Estimated by a model fitted to DFT

| crystal | symmetry | system | theory | remark | result |
|---|---|---|---|---|---|
| GaN | - | Mn_i-Ba_Ga associate | surrogate HSE06 | shallow levels aren't counted | charge-state transition level (+1/+2) under the CBM 2.08 eV |
| molybdenite (MoS2) | P63/mmc | Y_Mo-W_Mo associate | ML-predicted HSE06 | - | E_b for W_Mo^{0} + Y_Mo^{-2} → (W_Mo–Y_Mo)^{-2} (positive = bound) -0.03 eV |